These calculated values have been blurred a little, so none is exact

We ran approximate HSE06 on Al diffusing interstitially in fluorite-type CaF₂ (singly positive) and found that its migration energy (E_m) for three-dimensional transport is 1.45 eV.
We ran approximate HSE06 on In migration by the interstitial mechanism in HfO2 in Pca21 (polar orthorhombic, charge +1) and found that its migration barrier E_m in the [0 0 1] direction is 1.13 eV.
We ran approximate HSE06 on Va_N-mediated S_N diffusion in zinc-blende BN (doubly positive) and found that its migration energy (E_m) for three-dimensional transport is 6.88 eV.
We ran approximate HSE06 on Va_As-mediated S_As diffusion in zinc-blende BAs (net charge 0) (remark: In r2SCAN the search met a form with two or more host atoms on other elements' sites, 4.0 eV under the path's top; The program warned of excitonic_instability at the lowest form or on the highest hop, so an electronic state may not be the lowest; At the highest saddle the closed shell isn't the lowest electronic state) and found that its migration energy (E_m) for three-dimensional transport is 6.67 eV.
When Va_Mg-mediated Ga_Mg diffusion in rock-salt MgO (singly negative) is calculated with approximate HSE06, the migration energy (E_m) for three-dimensional transport is 2.28 eV.
We ran approximate r²SCAN on Va_Ge-mediated Sb_Ge diffusion in diamond-cubic Ge (doubly negative, unpaired electrons: 1) (remark: At the lowest form or the saddle a carrier is only weakly bound, and spreads over much of the supercell; The program warned of excitonic_instability at the lowest form or on the highest hop, so an electronic state may not be the lowest) and found that its migration energy (E_m) for three-dimensional transport is 1.17 eV.
We ran approximate HSE06 on F diffusing interstitially in rutile SnO₂ (singly negative) and found that its migration barrier E_m in the [0 0 1] direction is 0.2 eV.
When Cu migration by the vacancy mechanism in ZrN in Fm-3m (rock-salt, on Zr's site, paired with a vacancy of Zr) is calculated with approximate r²SCAN, the migration energy (E_m) for three-dimensional transport is 2.91 eV.
We ran approximate HSE06 on Ge diffusing interstitially in cuprite Cu₂O (net charge 0) (remark: The lowest form's or the saddle's largest moves, in the smaller cell and then in HSE06, add up to over 0.8 Å, so HSE06's value is less sure) and found that its migration energy (E_m) for three-dimensional transport is 0.52 eV.
We ran approximate r²SCAN on B diffusing interstitially in rock-salt TaC and found that its migration energy (E_m) for three-dimensional transport is 1.1 eV.
We ran approximate r²SCAN on Mo diffusing interstitially in corundum Al₂O₃ (doubly positive, unpaired electrons: 2) (remark: 1 of the search's elastic bands or relaxations gave no result, which could hide a lower path) and found that its migration barrier E_m in the [0 0 1] direction is 3.18 eV.
When He diffusing interstitially in bulk 2H-WSe₂ (net charge 0) is calculated with approximate HSE06, the migration barrier within the (0 0 1) plane is 1.05 eV.
We ran approximate HSE06 on Zr migration by the interstitial mechanism in Si in Fd-3m (diamond-cubic, charge +1, unpaired electrons: 3) (remark: If the spin changes on the way, to 1 unpaired electrons, the barrier in r2SCAN could be as low as 2.15 eV; If the spin changes on the way, to 1 unpaired electrons, the barrier in HSE06 could be as low as 2.20 eV) and found that its migration energy (E_m) for three-dimensional transport is 2.64 eV.
We ran approximate HSE06 on Li migration by the interstitial mechanism in WS2 in P63/mmc (bulk 2H, charge +1) and found that its migration barrier within the (0 0 1) plane is 0.58 eV.
When Co diffusing interstitially in bixbyite Sc₂O₃ (singly positive, unpaired electrons: 2) is calculated with approximate HSE06, the migration energy (E_m) for three-dimensional transport is 1.29 eV.
We ran approximate r²SCAN on P diffusing interstitially in 3C-SiC (triply positive) (remark: In r2SCAN a form with the displaced host atom further from the guest, or the host further rearranged, lies up to 0.5 eV below the lowest compact form) and found that its migration energy (E_m) for three-dimensional transport is 1.83 eV.